Surrogate-model predictions for possibly hypothetical materials:

Q: What does ML-DFT-r2SCAN give for the (103) facet of FrRb2F3 (space group #71)?
A: The tensile surface stress τ averaged over in-plane directions is 0.34 N/m.